| Crystal | Space group | Functional | Elastic shear modulus [GPa] |
|---|---|---|---|
| Zr3NbRu4C8 | Pm, monoclinic | ML-r2SCAN meta-GGA | 139 |